Estimates for ideal, clean interfaces

Fm-3m TbTe(100) on F-43m ThNiSn(100) by ML-predicted r2SCAN+rVV10 (remark: this method failed a lab check: work of separation) → work of interfacial separation 1.25 J/m²
MoB₂(10-14) on top of Pt₂Si(112) by ML-predicted r2SCAN+rVV10 → work of interfacial separation 2.83 J/m²
P-3m1 SrMg2N2(10-11) on P3121 Te(10-10) by ML-predicted r2SCAN+rVV10 → work of interfacial separation 0.59 J/m²
Ca(001)/MoO₂(010) (tugarinovite type) interface by ML-predicted r2SCAN+rVV10 (remark: this method has passed no lab check, and failed one on pairs that react) → work of separation (WoS) 2.63 J/m²